Surrogate-model predictions for possibly hypothetical materials (not simulated directly):

ML-DFT (r2SCAN) run on amorphous Si53Zn34W13 oxide (remark: a learned potential made the glass) finished: DC dielectric constant = 6.60
ML-DFT (r2SCAN) run on melt-quenched amorphous Sb0.5Se0.5 (remark: a learned potential made the glass) finished: DC dielectric constant = 30.8
ML-DFT (r2SCAN) run on melt-quenched amorphous Si–B–N–H (34 at.% Si, 38 at.% B, 17 at.% N and 11 at.% H, 2.179 g/cm3) (remark: a learned potential made the glass) finished: DC dielectric constant = 13.8
ML-DFT (r2SCAN) run on melt-quenched amorphous LaYOxNy (La:Y = 88:12, O:N = 13:87) (remark: a learned potential made the glass) finished: DC dielectric constant = 26.7
ML-DFT (r2SCAN) run on melt-quenched amorphous La0.52B0.19Ge0.18Y0.11O1.59 (remark: a learned potential made the glass) finished: DC dielectric constant = 17.7
ML-DFT (r2SCAN) run on amorphous S51Ga29Zn20 oxide (remark: a learned potential made the glass) finished: DC dielectric constant = 6.78
ML-DFT (r2SCAN) run on melt-quenched amorphous Hf0.73Sr0.14Si0.13O1.86 (remark: a learned potential made the glass) finished: DC dielectric constant = 15.4
ML-DFT (r2SCAN) run on amorphous Te63Ni28Nb5Ba4 oxide (remark: a learned potential made the glass) finished: DC dielectric constant = 18.8
ML-DFT (r2SCAN) run on amorphous Zr63Ti19Ag18 oxide (remark: a learned potential made the glass) finished: DC dielectric constant = 24.3
ML-DFT (r2SCAN) run on amorphous Sb61Se39 (remark: a learned potential made the glass) finished: DC dielectric constant = 38.8
ML-DFT (r2SCAN) run on melt-quenched amorphous Zr0.45La0.35Ta0.2O1.925 (remark: a learned potential made the glass) finished: DC dielectric constant = 23.5
ML-DFT (r2SCAN) run on melt-quenched amorphous SiBOxNy (Si:B = 61:39, O:N = 42:58) (remark: a learned potential made the glass) finished: DC dielectric constant = 5.66